Calculated results with some random noise added

monoclinic HfO2, W-on-Hf substitution immediately neighbouring the La_Hf substitutional defect; approximate HSE06 (remark: some electrons of La_Hf–W_Hf(-4) may be the host's own); transition level for -2/-4 relative to the VBM: 5.3 eV